A fitted model's guesses for materials that may not exist (not calculations)

formula	functional	remark	electron Schottky barrier [eV]
Co(100) [Fm-3m]/GaAs(110) [F-43m] stack	ML-r²SCAN+rVV10 with HSE06 band edges	this method failed a lab check	0.62
Ni3Si(111) [Pm-3m]/GaN(11-20) [P63mc] stack	ML-r²SCAN+rVV10 with HSE06 band edges	this method failed a lab check	1.16
R-3m LiPb(11-20) on P-4m2 Ga2AsP(100) [zincblende (110)]	ML-r²SCAN+rVV10 with HSE06 band edges	this method failed a lab check	1.09
Fm-3m Al(100) on P63/mmc Al5C3N(0001)	ML-r²SCAN+rVV10 with HSE06 band edges	this method failed a lab check	0.82
ZrSi2(010) [Cmcm]/SiO2(001) [P41212] stack	ML-r²SCAN+rVV10 with HSE06 band edges	this method failed a lab check	2.99
W(110) [Im-3m]/BaCu2S2(101) [Pnma] stack	ML-r²SCAN+rVV10 with HSE06 band edges	this method failed a lab check	0.98
Nb(111) [Im-3m]/SnO2(110) [P42/mnm] stack	ML-r²SCAN+rVV10 with HSE06 band edges	this method failed a lab check	-0.50
Ta5Si3(110) [I4/mcm]/InGaZnO4(11-20) [R3m] stack	ML-r²SCAN+rVV10 with HSE06 band edges	this method failed a lab check	-0.11
Ni2Si(101) [Pnma]/Cs2S(100) [Pnma] stack	ML-r²SCAN+rVV10 with HSE06 band edges	this method failed a lab check	2.68
Ti2AlC(0001) [P63/mmc]/PdS2(001) [Pbca] stack	ML-r²SCAN+rVV10 with HSE06 band edges	this method failed a lab check	0.40
Fm-3m HfN(100) on Ibam SiS2(100)	ML-r²SCAN+rVV10 with HSE06 band edges	this method failed a lab check	0.78
YSb(100) [Fm-3m]/CdAs2O6(10-10) [P-31m] stack	ML-r²SCAN+rVV10 with HSE06 band edges	this method failed a lab check	0.09
FeSn2(110) [I4/mcm]/CaSc2O4(001) [Pnma] stack	ML-r²SCAN+rVV10 with HSE06 band edges	this method failed a lab check	1.66
YPt3(100) [Pm-3m]/ZrMo2O8(20-1) [C2/c] stack	ML-r²SCAN+rVV10 with HSE06 band edges	this method failed a lab check	0.46
TaMoN(001) [P4/nmm]/AgGaSe2(101) [I-42d] stack	ML-r²SCAN+rVV10 with HSE06 band edges	this method failed a lab check	0.31
K(110) [Im-3m]/YScO3(100) [Pnma] stack	ML-r²SCAN+rVV10 with HSE06 band edges	this method failed a lab check	1.86
CrB(111) [Cmcm]/SrMg2Bi2(0001) [P-3m1] stack	ML-r²SCAN+rVV10 with HSE06 band edges	this method failed a lab check	0.50
PdTe(10-10) [P63/mmc]/Na3OCl(110) [Pm-3m] stack	ML-r²SCAN+rVV10 with HSE06 band edges	this method failed a lab check	2.57
VN(100) [Fm-3m]/Ag2O(100) [Pn-3m] stack	ML-r²SCAN+rVV10 with HSE06 band edges	this method failed a lab check	-0.01
Mo2N(101) [I41/amd]/ZnTe(110) [F-43m] stack	ML-r²SCAN+rVV10 with HSE06 band edges	this method failed a lab check	1.01
ThTe(110) [Pm-3m]/Ag2O3(110) [Fdd2] stack	ML-r²SCAN+rVV10 with HSE06 band edges	this method failed a lab check	0.13
TmIn3(111) [Pm-3m]/AlN(0001)A [P63mc] stack	ML-r²SCAN+rVV10 with HSE06 band edges	this method failed a lab check; 4f levels left out	2.71
Ti8Se3(001) [C2/m]/SrGa4O7(100) [C2/c] stack	ML-r²SCAN+rVV10 with HSE06 band edges	this method failed a lab check	0.40
Mo(110) [Im-3m]/PtAs2(100) [Pa-3] stack	ML-r²SCAN+rVV10 with HSE06 band edges	this method failed a lab check	0.28